Estimated by a model fitted to DFT

compound & symmetry & system & functional & remark & result \\
\hline
beta-silicon nitride & - & defect pair of manganese replacing silicon and gallium replacing silicon (MnSi–GaSi) & ML-predicted HSE06 & shallow levels aren't counted & (-/0) CTL above the VBM 1.87 eV \\
α-quartz silica & P3$_2$21 & defect pair of fluorine replacing oxygen and calcium replacing silicon (FO–CaSi) & ML-estimated HSE06 & shallow levels aren't counted & (3-/-) CTL above the VBM 7.48 eV \\
GaN (gallium nitride) & - & defect pair of silicon replacing nitrogen and beryllium replacing gallium (SiN–BeGa) & ML-predicted HSE06 & shallow levels aren't counted & (-/0) CTL above the VBM 1.75 eV \\
AlN (aluminum nitride) & - & defect pair of the iron interstitial and an aluminum vacancy (Fe$_{\mathrm{i}}$–V$_{\mathrm{Al}}$) & ML-predicted HSE06 & shallow levels aren't counted & (+/2+) CTL above the VBM 0.93 eV \\
diamond (carbon) & - & defect pair of the lithium interstitial and the chlorine interstitial (Li$_{\mathrm{i}}$–Cl$_{\mathrm{i}}$) & ML-estimated HSE06 & shallow levels aren't counted & (+/2+) CTL above the VBM 1.38 eV \\
4H-silicon carbide & - & defect pair of tin replacing silicon and boron replacing silicon (SnSi–BSi) & ML-HSE06 & shallow levels aren't counted & (-/0) CTL above the VBM 0.4 eV \\
alpha-alumina & - & defect pair of sulfur replacing oxygen and lithium replacing aluminum (SO–LiAl) & ML-predicted HSE06 & shallow levels aren't counted & (4+/5+) CTL above the VBM 0.18 eV \\
ZnO (zinc oxide) & - & defect pair of the fluorine interstitial and nitrogen replacing oxygen (F$_{\mathrm{i}}$–N$_{\mathrm{O}}$) & ML-predicted HSE06 & shallow levels aren't counted & (+/2+) CTL above the VBM 0.79 eV \\
m-hafnium oxide & - & defect pair of the copper interstitial and silver replacing hafnium (Cu$_{\mathrm{i}}$–Ag$_{\mathrm{Hf}}$) & surrogate HSE06 & shallow levels aren't counted & (4-/2-) CTL above the VBM 5.48 eV \\
beta-gallium oxide & - & defect pair of the nickel interstitial and magnesium replacing gallium (Ni$_{\mathrm{i}}$–Mg$_{\mathrm{Ga}}$) & ML-estimated HSE06 & shallow levels aren't counted & (+/2+) CTL above the VBM 0.12 eV \\
wurtzite beryllium oxide & P6$_3$mc & defect pair of germanium replacing beryllium and gallium replacing oxygen (GeBe–GaO) & surrogate HSE06 & shallow levels aren't counted & (-/0) CTL above the VBM 6.09 eV \\
HfZrO4 & Pc & Ca on Hf's site next to La on Hf's site, an ordered alloy & ML-HSE06 & shallow levels aren't counted & (+/2+) CTL above the VBM 0.33 eV \\
2H-tungsten disulfide & P6$_3$/mmc & defect pair of gallium replacing sulfur and beryllium replacing tungsten (GaS–BeW) & surrogate HSE06 & shallow levels aren't counted & (0/+) CTL above the VBM 0.46 eV \\
diamond cubic Si & Fd-3m & Ge on Si's site next to interstitial Cl & ML-predicted HSE06 & shallow levels aren't counted & (0/+) CTL above the VBM 1.07 eV \\
2H-tungsten diselenide & - & defect pair of rhenium replacing tungsten and silver replacing tungsten (ReW–AgW) & surrogate HSE06 & shallow levels aren't counted & (-/0) CTL above the VBM 0.54 eV \\
ZnTe (zinc telluride) & - & defect pair of the fluorine interstitial and tungsten replacing zinc (F$_{\mathrm{i}}$–W$_{\mathrm{Zn}}$) & estimated HSE06 & shallow levels aren't counted & (-/0) CTL above the VBM 1.26 eV \\
Si2N2O & Cmc21 & Sc on Si's site next to interstitial Mn & ML-estimated HSE06 & shallow levels aren't counted & (2-/-) CTL above the VBM 6.23 eV \\
anatase titanium dioxide & I4$_1$/amd & defect pair of rhenium replacing titanium and aluminum replacing titanium (ReTi–AlTi) & ML-predicted HSE06 & shallow levels aren't counted & (0/+) CTL above the VBM 3.18 eV \\
tetragonal strontium titanate & I4/mcm & defect pair of lanthanum replacing strontium and iron replacing titanium (LaSr–FeTi) & surrogate HSE06 & shallow levels aren't counted & (2+/3+) CTL above the VBM 0.34 eV \\
InGaZnO$_4$ (IGZO) & P2/m & defect pair of calcium replacing gallium and arsenic replacing oxygen (CaGa–AsO), an ordered alloy & ML-estimated HSE06 & shallow levels aren't counted & (2+/4+) CTL above the VBM 1.3 eV \\
CaF$_2$ (calcium fluoride) & Fm$\bar{3}$m & defect pair of rhenium replacing calcium and nickel replacing calcium (ReCa–NiCa) & estimated HSE06 & shallow levels aren't counted & (+/2+) CTL above the VBM 4.22 eV \\
bixbyite indium oxide & - & defect pair of zinc replacing indium and sulfur replacing oxygen (ZnIn–SO) & surrogate HSE06 & shallow levels aren't counted & (3+/5+) CTL above the VBM 1.19 eV \\
m-zirconia & - & defect pair of hafnium replacing zirconium and chlorine replacing oxygen (HfZr–ClO) & estimated HSE06 & shallow levels aren't counted & (+/3+) CTL above the VBM 0.53 eV \\
cubic scandium oxide & - & defect pair of the vanadium interstitial and rhenium replacing scandium & ML-predicted HSE06 & shallow levels aren't counted & (-/0) CTL above the VBM 4.79 eV \\